## rhombohedral silver niobate (AgNbO3) in R3c, vacancy-mediated Ag self-diffusion, ion charge: 1, path: the easiest
ML-r2SCAN on a learned potential's paths results
barrier height for migration: 0.8 eV

## tetragonal Cs3PdCl5 in P4/mbm, vacancy-mediated Cs self-diffusion, ion charge: 1, path: the easiest
ML-r2SCAN+rVV10 on a learned potential's paths results
barrier height for migration: 0.6 eV